ML estimates for materials that may not exist (not first-principles results):

[ML-DFT (r2SCAN)] Mn4Sn7 (P-4c2), Mn and Sn on each other's sites, charge: 0: energy to exchange two nearby atoms = 1.26 eV
[ML-r2SCAN+rVV10] orthorhombic CoVSe3 (Ama2): hole mass = 2.38 m_e